Surrogate-model predictions

With ML-DFT (PBEsol), we obtain for Cu4Au3Al intermetallic [Immm, #71] a room-temperature resistivity of 6.0 μΩ-cm.
With ML-r²SCAN+U, we obtain for the barium tin niobium oxide BaSnNb2O8 [C2/m, #12] an effective hole mass of 3.03 m0.